Compound, Space group, Theory, Colour CIELAB (L*)
Ti12AlIn2P3C6, P-6m2, ML-r2SCAN, 75.4
Ta8Mo5Pt2W, Imma, ML-r2SCAN, 81.1